Learned estimates of DFT results (not first-principles results):

At the ML-DFT (r2SCAN) level, Mo₂NiPd₆ (space group Fmmm, #69) shows a transport spin polarization of 3 %.
At the ML-DFT (r2SCAN) level, GeCo4In (space group F-43m) shows a transport spin polarization of 45 %.